Estimates, from a fitted model

Columns: ML-estimated melting point [kelvins]; ML-estimated hardness [GPa]; ML-estimated Debye temperature Θ_D [K]
AuI3: 500, 0.69, 104
CrLi(PO3)2: 1400, 8.5, 517
La26In9Ru8: 1100, 2.63, 167
Na8GdCo2H10: 820, 2.11, 360
LuZn2: 1300, 3.62, 270
CrCd3Br9: 770, 0.85, 142
LiLaF4: 1200, 2.47, 372
Cu2Sn(AsSe3)2: 760, 1.57, 200